Machine-learning estimates, not calculations

Task: estimate the ML-r²SCAN+rVV10 result for the I4/mcm AgAuF<sub>4</sub>(100)/P4<sub>1</sub>2<sub>1</sub>2 SiO<sub>2</sub>(001) interface.
Answer: interfacial work of separation 1.87 J/m^2

Q: What does ML-r²SCAN+rVV10 give for Pm-3m ScAl3(110) on R-3m B13C2(0001)?
A: The interfacial work of separation is 3.48 J/m^2.

Task: estimate the ML-r²SCAN+rVV10 result for the Cmcm HfTe<sub>5</sub>(010)/Fm-3m VH<sub>2</sub>(111) interface.
Answer: interfacial work of separation 0.42 J/m^2

Q: What does ML-r²SCAN+rVV10 give for the Pm-3m TbMg(100)/Pnma Pd<sub>3</sub>B(001) interface?
A: The interfacial work of separation is 3.49 J/m^2.

Q: What does ML-r²SCAN+rVV10 give for the I4<sub>1</sub>md NbAs(001)/F-43m BP(110) interface (remark: this method failed a lab check: work of separation)?
A: The interfacial work of separation is 3.47 J/m^2.

Task: estimate the ML-r²SCAN+rVV10 result for the P6<sub>3</sub>mc MoN(11-20)/Pm-3m LaCd(111) interface.
Answer: interfacial work of separation 3.01 J/m^2

Task: estimate the ML-r²SCAN+rVV10 result for the Pm-3m ScPt<sub>3</sub>(100)/P6<sub>3</sub>/mmc Tm(10-10) interface.
Answer: interfacial work of separation 4.68 J/m^2

Q: What does ML-r²SCAN+rVV10 give for the P6/mmm NbB<sub>2</sub>(10-11)/P6<sub>3</sub>/mmc WB<sub>2</sub>(0001) interface?
A: The interfacial work of separation is 4.71 J/m^2.

Q: What does ML-r²SCAN+rVV10 give for Ni(001) on HfO2(111) (baddeleyite structure) (remark: this method failed a lab check: a work of adhesion's change between two substrates)?
A: The interfacial work of separation is 1.66 J/m^2.

Task: estimate the ML-r²SCAN+rVV10 result for Al(001)/KMgF<sub>3</sub>(110) (remark: this method failed a lab check: a work of adhesion's change between two substrates).
Answer: interfacial work of separation 0.58 J/m^2

Task: estimate the ML-r²SCAN+rVV10 result for Pbcn Mo2C(010) on R-3m Sr3P2O8(01-12) (remark: this method failed a lab check: work of separation).
Answer: interfacial work of separation 1.47 J/m^2

Task: estimate the ML-r²SCAN+rVV10 result for the Immm V<sub>3</sub>B<sub>4</sub>(112)/Ibam Ba<sub>2</sub>ZnAs<sub>2</sub>(010) interface (remark: this method failed a lab check: work of separation).
Answer: interfacial work of separation 1.16 J/m^2

Q: What does ML-r²SCAN+rVV10 give for the R-3m PtCoO<sub>2</sub>(01-12)/I4<sub>1</sub>/amd Mg<sub>2</sub>NF(101) interface (remark: this method failed a lab check: work of separation)?
A: The interfacial work of separation is 0.97 J/m^2.

Task: estimate the ML-r²SCAN+rVV10 result for the P4<sub>2</sub>/n Nb<sub>3</sub>Si(100)/R-3m HgIn(01-12) interface.
Answer: interfacial work of separation 2.27 J/m^2

Q: What does ML-r²SCAN+rVV10 give for the Pm-3m LuMg(100)/I4/mmm La<sub>2</sub>O<sub>2</sub>Te(102) interface (remark: this method failed a lab check: work of separation)?
A: The interfacial work of separation is 1.48 J/m^2.

Task: estimate the ML-r²SCAN+rVV10 result for the Fd-3m C(111)/I4<sub>1</sub>/a SrAu<sub>2</sub>O<sub>4</sub>(110) interface.
Answer: interfacial work of separation 2.79 J/m^2